HfCrFe (Imma, no. 74) by ML-r2SCAN meta-GGA -> Drude plasma energy ħΩ_p 3.10 eV
Hf<sub>2</sub>AsSe<sub>2</sub> (R-3m, no. 166) by ML-r2SCAN+rVV10 -> Drude plasma energy ħΩ_p 3.68 eV
Sr<sub>3</sub>Ca<sub>4</sub>Ag<sub>4</sub> (Immm, no. 71) by ML-r2SCAN meta-GGA -> Drude plasma energy ħΩ_p 3.16 eV
V<sub>12</sub>Mo<sub>3</sub>RhW<sub>4</sub> (I4/mmm, no. 139) by ML-r2SCAN meta-GGA -> Drude plasma energy ħΩ_p 5.02 eV
BiTaTe2 (P1) by ML-r2SCAN+rVV10 -> Drude plasma energy ħΩ_p 2.80 eV
Be<sub>2</sub>Ni<sub>6</sub>C (Fm-3m, no. 225) by ML-r2SCAN meta-GGA -> Drude plasma energy ħΩ_p 1.97 eV
BaVCo2Ru (Pm-3m) by ML-r2SCAN meta-GGA -> Drude plasma energy ħΩ_p 2.92 eV
Nb<sub>4</sub>W<sub>3</sub>Mo (Pmmm, no. 47) by ML-r2SCAN meta-GGA -> Drude plasma energy ħΩ_p 7.65 eV